Estimated by a model fitted to DFT

When a film of Zn(0001) on PbF2(111) is calculated with estimated r2SCAN+rVV10 (remark: this method failed a lab check: a work of adhesion's change between two substrates), the work of separation is 0.42 J/m².
When Pm-3m MgAu(110) on top of Pnma NiSi(001) is calculated with estimated r2SCAN+rVV10, the work of separation is 2.14 J/m².
We ran estimated r2SCAN+rVV10 on P4132 Ta3Al2C(110) on top of Fm-3m KI(110) (remark: this method failed a lab check: work of separation) and found that its work of separation is 0.75 J/m².
We ran estimated r2SCAN+rVV10 on Pm-3m MgAg(111) on top of I4/mmm WSi2(110) and found that its work of separation is 2.5 J/m².
When I-42m V3S(110) on top of Pm-3m RuAl(100) is calculated with estimated r2SCAN+rVV10, the work of separation is 4.7 J/m².
When P-6m2 MoP(10-10) on top of Pm-3m NbRh3(100) is calculated with estimated r2SCAN+rVV10, the work of separation is 4.36 J/m².
When Pm-3m SmRh(110) on top of Pm-3m TaIr3(110) is calculated with estimated r2SCAN+rVV10, the work of separation is 4.15 J/m².
When Pm-3m YMg(100) on top of Cmcm ZrSi2(001) is calculated with estimated r2SCAN+rVV10, the work of separation is 2.59 J/m².